Estimates for ideal, clean interfaces

formula, functional, remark, result
R-3m Ca2PI(10-14) on F-43m HfPdSn(100), ML-estimated r²SCAN+rVV10, -, work of separation (WoS) 1.7 J m-2
CuS2 (100)/GaAs (100) junction, ML-estimated r²SCAN+rVV10, this method failed a lab check: work of separation, work of separation (WoS) 1.2 J m-2
SrSn (010)/SrHg (110) junction, ML-estimated r²SCAN+rVV10, -, work of separation (WoS) 0.8 J m-2
Zr5Ge3 (0001)/AlP (111)B junction, ML-estimated r²SCAN+rVV10, this method failed a lab check: work of separation, work of separation (WoS) 2.9 J m-2
KSmS2 (0001)/Rb2PtS2 (011) junction, ML-estimated r²SCAN+rVV10, -, work of separation (WoS) 0.5 J m-2
Se (10-10)/BaTiF6 (01-12) junction, ML-estimated r²SCAN+rVV10, -, work of separation (WoS) 0.2 J m-2
Sr2Nb2O7 (010)/PbZrO3 (001) junction, ML-estimated r²SCAN+rVV10, -, work of separation (WoS) 1.1 J m-2
P213 CoSi(110) on Fd-3m ZrW2(110), ML-estimated r²SCAN+rVV10, -, work of separation (WoS) 4.9 J m-2
TiTc (111)/Ag2F (10-10) junction, ML-estimated r²SCAN+rVV10, -, work of separation (WoS) 3.2 J m-2
ScAl3N4 (010) [wurtzite (11-20)]/AlGaN2 (100) [wurtzite (11-20)] junction, ML-estimated r²SCAN+rVV10, -, work of separation (WoS) 4.8 J m-2
ZnSnAs2 (110)/Sr3GeO (100) junction, ML-estimated r²SCAN+rVV10, -, work of separation (WoS) 1.3 J m-2
SrMg (110)/CrSb (0001) junction, ML-estimated r²SCAN+rVV10, -, work of separation (WoS) 1.6 J m-2
Cu2CdGeTe4 (001)/Ba2SnO4 (001) junction, ML-estimated r²SCAN+rVV10, -, work of separation (WoS) 0.7 J m-2
Hf2Si (001)/BaS (100) junction, ML-estimated r²SCAN+rVV10, this method failed a lab check: work of separation, work of separation (WoS) 1.3 J m-2
Ti(0001) on HfO2(111) (baddeleyite structure), ML-estimated r²SCAN+rVV10, this method failed a lab check: a work of adhesion's change between two substrates, interfacial cleavage energy 2.8 J m-2
P21/m ZrTe3(10-1) on P6/mmm YbSi2(10-11), ML-estimated r²SCAN+rVV10, -, work of separation (WoS) 1.1 J m-2
Fm-3m TiN(100) on P63/mmc Tc(0001), ML-estimated r²SCAN+rVV10, -, work of separation (WoS) 2.9 J m-2
Mg (10-11)/Tm2O2S (01-11) junction, ML-estimated r²SCAN+rVV10, this method failed a lab check: work of separation, work of separation (WoS) 1.3 J m-2
BaMg2Sb2 (10-11)/BaHI (001) junction, ML-estimated r²SCAN+rVV10, -, work of separation (WoS) 0.3 J m-2
HfSi2 (001)/PbF2 (111) junction, ML-estimated r²SCAN+rVV10, this method failed a lab check: work of separation, work of separation (WoS) 1.2 J m-2
MnTe (0001)/UO2F2 (0001) junction, ML-estimated r²SCAN+rVV10, -, work of separation (WoS) 0.4 J m-2
P6/mmm BaAg5(0001) on Fm-3m Al(111), ML-estimated r²SCAN+rVV10, -, work of separation (WoS) 1.9 J m-2
Fd-3m LaRh2(100) on R-3c LaCuO3(01-12), ML-estimated r²SCAN+rVV10, -, work of separation (WoS) 4.6 J m-2
Pm-3m Sc3InN(110) on I4/mmm In(101), ML-estimated r²SCAN+rVV10, -, work of separation (WoS) 1.8 J m-2